ML-r2SCAN predicts that BaAsClO₆ [P312] has an average electron effective mass of 0.8 mₑ.